Estimates, from a fitted model

For each compound: ML-estimated fundamental band gap [eV]; ML-estimated melting point [K]; ML-estimated highest zone-centre phonon frequency [cm-1]
BaAl₄Te₇ 2.33 1264 370
Zn₀.₉₃Hg₀.₀₇Se 2.16 1599 225
Hg₃S₁.₉₅N₀.₀₅I₂ 2.21 715 414
In₆PtSe₁₁ 1.33 1183 237
InAgSeO 1.18 1210 454
P₆PbC₂N₄F₂₈ 6.34 418 1436
YLi₀.₆Ag₀.₄Cr₂O₈ 2.04 1136 961
V₂.₉₅Sb₀.₀₅S₄ (space group P6₃/m, hexagonal) 0.33 1521 408
TlTe₀.₅₅Se₀.₃₃₂₅O₀.₀₁₇₅S₀.₁ 0.60 752 264
CsSm₂Ag₃S₅ 2.24 1341 309
SrB₂Se₄ 2.89 1061 760
SrTeO₂.₉₁S₀.₀₉ 3.81 1342 851
Yb₃SbO₇ 3.89 2284 767
KDy₂Ag₃Te₅ (space group Cmcm, orthorhombic) 1.24 1238 166
Sr₂TbInTe₅ (space group Cmc2₁, orthorhombic) 1.40 1329 194
HgFe₂O₃ 1.47 1276 615
Ba2ZnPd2(SO)2 1.53 1459 569
MgAg₂SnSe₄ 1.53 1119 287
Co₀.₀₁BN₀.₉₉ 5.48 1989 1277
TlCd₂GaTe₄ 1.19 968 204
K₂Cr₃Ga₂AgSe₉ 1.22 1163 309
Li₄.₁Al₀.₉TeO₆ 5.07 1420 749
TiCu₃S₄ 1.74 1338 426
CsSc₀.₂₅Fe₀.₇₅Se₂O₆ (space group Pnma, orthorhombic) 2.67 983 874